Surrogate-model predictions

Calculations on the Ag (111) (Fm-3m)/NbSi<sub>2</sub> (10-11) (P6<sub>2</sub>22) interface with estimated r²SCAN+rVV10 yield a work of separation of 2.32 J/m².
Calculations on I4/mmm In(101) on P6/mmm HfB2(11-20) with estimated r²SCAN+rVV10 yield a work of separation of 2.27 J/m².
With estimated r²SCAN+rVV10, we obtain for I4/mcm Ir3Si(110) on Pbam Bi2Al4O9(001) (remark: this method failed a lab check: work of separation) a work of separation of 1.42 J/m².
With estimated r²SCAN+rVV10, we obtain for the W<sub>2</sub>C (111) (Pbcn)/YSi<sub>2</sub> (10-11) (P6/mmm) interface a work of separation of 3.23 J/m².
With estimated r²SCAN+rVV10, we obtain for F-43m ScNiBi(110) on I-43m Li3NbO4(110) a work of separation of 0.81 J/m².
With estimated r²SCAN+rVV10, we obtain for the ThP (100) (Fm-3m)/TiSe<sub>2</sub> (0001) (P-3m1) interface a work of separation of 1.22 J/m².
With estimated r²SCAN+rVV10, we obtain for Im-3m Cs(110) on Fd-3m Si(110) (remark: this method failed a lab check: work of separation) a work of separation of 1.04 J/m².
Calculations on the Ti<sub>4</sub>O<sub>5</sub> (001) (I4/m)/RuAl (110) (Pm-3m) interface with estimated r²SCAN+rVV10 yield a work of separation of 3.35 J/m².
With estimated r²SCAN+rVV10, we obtain for Fm-3m LaH2(111) on P6222 TaGe2(10-11) a work of separation of 2.2 J/m².
Calculations on the Li<sub>2</sub>PdO<sub>2</sub> (001) (Immm)/Ba<sub>3</sub>P<sub>4</sub> (010) (Fdd2) interface with estimated r²SCAN+rVV10 yield a work of separation of 0.75 J/m².
Calculations on P63/m Ti3Se4(10-10) on Pm-3n V3Ge(100) with estimated r²SCAN+rVV10 yield a work of separation of 2.43 J/m².
With estimated r²SCAN+rVV10, we obtain for the RhTe (10-10) (P6<sub>3</sub>/mmc)/RuAl<sub>2</sub> (001) (Fddd) interface (remark: this method failed a lab check: work of separation) a work of separation of 2.07 J/m².
With estimated r²SCAN+rVV10, we obtain for Fm-3m Pt(100) on Pnma PdGe(101) a work of separation of 3.95 J/m².
With estimated r²SCAN+rVV10, we obtain for the Re (0001)/TaB (101) interface (remark: this method has passed no lab check, and failed one on pairs that react) a work of separation of 5.22 J/m².
Calculations on the Cu<sub>2</sub>GeTe<sub>3</sub> (010) (Imm2)/Ti<sub>3</sub>Se<sub>4</sub> (10-10) (P6<sub>3</sub>/m) interface with estimated r²SCAN+rVV10 yield a work of separation of 0.89 J/m².
Calculations on the Ga (010)/NiSi (210) interface with estimated r²SCAN+rVV10 (remark: this method has passed no lab check, and failed one on pairs that react) yield a work of separation of 2.25 J/m².